amorphous Ni60Zr16Si24
functional: ML-r²SCAN
remark: a learned potential made the glass; the modulus is about 15% above a fully relaxed glass's
modulus of elasticity in tension: 137 GPa

amorphous Al44C31Ta25 oxide
functional: ML-r²SCAN+rVV10
remark: a learned potential made the glass
modulus of elasticity in tension: 83 GPa